These calculated values have been blurred a little, so none is exact.

Approximate r2SCAN puts the complex binding energy (Be_Al′ + C_N′ ⇌ (Be_Al-C_N)′′, isolated defects minus complex) for the (C_N + Be_Al) complex in wurtzite AlN at -0.72 eV.
Here the complex binding energy (As_Si• + Sc_Si′ ⇌ (As_Si-Sc_Si)×, isolated defects minus complex) for As on Si's site next to Sc on Si's site in 4H-SiC (P63mc) is given by approximate r2SCAN as 0.3 eV.
Note that the approximate HSE06 complex binding energy (Y_Hf′ + V_O•• ⇌ (Y_Hf-V_O)•, isolated defects minus complex) for the (V_O + Y_Hf) complex in HfZrO₄ (Pc, monoclinic, an ordered alloy) is about 0.75 eV.
Our approximate HSE06 estimate of the complex binding energy (EF = Ev + Eg/2, isolated defects minus complex) for the (Sn_Ge + Sn_Ge) complex in zinc-blende SiGe (F4̄3m, cubic, an ordered alloy) (remark: Sn_Ge–Sn_Ge(0) can rearrange into a lower defect; Sn_Ge(0) can rearrange into a lower defect) is 0.12 eV.
Method: approximate HSE06; property: complex binding energy (n-type limit, EF = Ec, isolated defects minus complex); structure: the (Mg_Al + Ga_Al) complex in θ-Al₂O₃; value: about -0.1 eV.
Entry for the (P_Si + C_Si) complex in 3C-SiC (F4̄3m, cubic): approximate HSE06 complex binding energy (EF = Ev + Eg/2, isolated defects minus complex) = about 0.1 eV.
Approximate HSE06 | C on Si's site next to Sb on Si's site in diamond cubic Si (Fd-3m) | complex binding energy (C_Si× + Sb_Si• + e⁻ ⇌ (C_Si-Sb_Si)×, isolated defects minus complex) | about 0.25 eV
Modelling the (N_O + Mg_Al) complex in θ-Al₂O₃ with approximate r2SCAN, one finds that the complex binding energy (Mg_Al′ + N_O× ⇌ (Mg_Al-N_O)′, isolated defects minus complex) is -0.18 eV.
The approximate r2SCAN complex binding energy (S_Si•• + Niᵢ× ⇌ (S_Si-Niᵢ)••, isolated defects minus complex) for the (Niᵢ + S_Si) complex in diamond cubic Si (Fd3̄m, cubic) is 0.14 eV.
For the complex binding energy (As_Ge• + Oᵢ× ⇌ (As_Ge-Oᵢ)•, isolated defects minus complex) for the (Oᵢ + As_Ge) complex in alpha-Ge, the approximate HSE06 value is about 0.58 eV.
Going by approximate PBE0, the complex binding energy (F_O• + La_Al•• ⇌ (F_O-La_Al)•••, isolated defects minus complex) for the (La_Al + F_O) complex in α-Al₂O₃ (R3̄c, rhombohedral) (remark: the host may rearrange around F_O–La_Al(+3)) should be about -0.14 eV.
We consider the (Sr_Hf + Al_Zr) complex in HfZrO₄ (Pc, monoclinic, an ordered alloy), for which the approximate HSE06 complex binding energy (Al_Zr′ + Sr_Hf′′ ⇌ (Al_Zr-Sr_Hf)′′′, isolated defects minus complex) is about -0.58 eV.
At the approximate PBE0 level, the complex binding energy (Ca_Al′ + Y_Al× ⇌ (Ca_Al-Y_Al)′, isolated defects minus complex) for the (Y_Al + Ca_Al) complex in sapphire (Al₂O₃) is 0.2 eV.
The approximate PBE0 number for the complex binding energy (Li_Zn′ + V_Zn′ ⇌ (Li_Zn-V_Zn)′′, isolated defects minus complex) of the (V_Zn + Li_Zn) complex in wurtzite ZnO (P6₃mc, hexagonal) (remark: Li_Zn probably holds its hole too weakly here) is 0.2 eV.
The approximate r2SCAN value of the complex binding energy (P_Ge• + V_Ge′′ ⇌ (P_Ge-V_Ge)′, isolated defects minus complex) for the (V_Ge + P_Ge) complex in quartz-type GeO₂ (remark: P_Ge–v_Ge can rearrange into a lower defect; v_Ge can rearrange into a lower defect) is 2.2 eV.
